Values estimated by a neural network for real and hypothetical materials (not simulated directly).

When a-Ca0.7Hf0.3O1.3 deposited on 4H-SiC is calculated with ML-r2SCAN with hybrid band edges (remark: a learned potential made the glass; this method failed a lab check), the conduction band discontinuity (Ca0.7Hf0.3O1.3 minus 4H-SiC) is -0.2 eV.

We ran ML-r²SCAN on Mg3ScP2Os [P42/mnm] and found that its compression modulus is 94 GPa.